Estimates for ideal, clean interfaces

| Compound | Theory | Remark | Ideal work of separation [J m-2] |
|---|---|---|---|
| Ta2Se (001)/MgAg (100) stack | surrogate r2SCAN+rVV10 | - | 0.98 |
| Pt3Sn (111) on top of Si-ended W5Si3 (110) (W5Si3 structure) | surrogate r2SCAN+rVV10 | this method has passed no lab check, and failed one on pairs that react | 2.91 |
| Pm-3m TiIr3(110) on I-42d CuAlSe2(110) | surrogate r2SCAN+rVV10 | this method failed a lab check: work of separation | 2.68 |
| Hf2Si (101)/Mo2N (001) stack | surrogate r2SCAN+rVV10 | - | 3.58 |
| TiSi2 (010) (Cmcm)/LuRh2 (111) stack | surrogate r2SCAN+rVV10 | - | 4.87 |
| P4/mbm Hf3Si2(100) on P63/mmc Ru(10-11) | surrogate r2SCAN+rVV10 | - | 4.76 |
| Fm-3m Pt(111) on P-3m1 Co2AlSi2(0001) | surrogate r2SCAN+rVV10 | - | 4.39 |
| PrCd (100)/Mo3Si (100) stack | surrogate r2SCAN+rVV10 | - | 3.23 |